Surrogate-model predictions

ML-estimated HSE06 run on wurtzite AlN (P63mc), nearest-neighbour configuration of the Ta-on-Al substitution and a single Fe interstitial (remark: shallow levels aren't counted) finished: +1/0 charge-state transition energy above the VBM = 4.19 eV